Au2NpSi2 (No. 139) by ML-DFT (LDA) → formation enthalpy -0.31 eV atom⁻¹
Co3Ni4Rh (C2/m) by ML-DFT (r2SCAN) → formation enthalpy 0.01 eV atom⁻¹
Al3AsO3 (No. 36) by ML-DFT (r2SCAN) → formation enthalpy -2.41 eV atom⁻¹
La2SSe2 (No. 63) by ML-DFT (r2SCAN) → formation enthalpy -2.38 eV atom⁻¹